These notes report only estimates from a machine-learned model of what the named methods would give, not calculations or measurements. Some random noise has been added.

Going by estimated DFT-r2SCAN, the segregation energy (energy change on moving the dopant from inside the semiconductor to its most stable interface site) for one Mn atom in an interstitial position at the interface of Si(100) with an overlayer of a-Mg0.8Al0.2O1.1 (remark: an idealized interface; a learned potential made the glass) should be 0.1 eV.
Method: estimated DFT-HSE06; property: binding energy (positive if they attract) (between neutral defects); structure: a Sn–Hf defect pair (Sn_Ge–Hf_i) in zinc-blende Si0.5Ge0.5 (ordered alloy structure); value: about 0.6 eV.
The estimated DFT-r2SCAN functional places the segregation energy per dopant atom for one C atom in an interstitial position at the interface between CoSi2 and Si(110) (remark: an idealized interface) at -2.3 eV.
Estimated r²SCAN+rVV10 | the In(101)/tetragonal zirconia-type ZrO2(001) interface with an amount of F equivalent to 3/4 ML (remark: this method failed a lab check: a work of adhesion's change between two substrates) | work of separation after relaxation | about 1.3 J/m2
Q: What is the estimated DFT-r2SCAN segregation energy (final minus initial energy as the dopant leaves the semiconductor interior for the best interface site) for a single W interstitial at the plane of contact between NiGa and SiGe(110) (remark: an idealized interface)? A: -2.4 eV.
Estimated DFT-HSE06 | the Ag_i–Ni_i center in 2H-tungsten(IV) selenide | binding energy Eb for neutral pair from neutral constituents (isolated defects minus complex) | 0.7 eV
With the estimated DFT-r2SCAN functional, the relaxed separation work (lower of the values for leaving the impurity on the film or on the substrate) for Sr(111) deposited over a sheet density of 1.2e15 P atoms per cm² on Al-ended Ti2AlC(0001) (remark: not checked against measurements) works out to about 1.4 J/m2.
Method: estimated r²SCAN+rVV10; property: interfacial work of separation; structure: Al3Sc(111) deposited over 0.55 ML of Mg on VSi-ended V3Si(001) (remark: this method has passed no lab check, and failed one on pairs that react); value: about 2.0 J/m2.
The pairing energy (positive = bound) for neutral pair from neutral constituents for the nitrogen–hydrogen complex (N_Ge–H_Ge) in diamond-cubic germanium, according to estimated DFT-HSE06, is 1.8 eV.
The estimated DFT-r2SCAN data give the work of separation after relaxation for NiAl(110) on V2C(111) with H at 4.5 atoms per nm² trapped beneath the film (remark: not checked against measurements) as 2.2 J/m2.
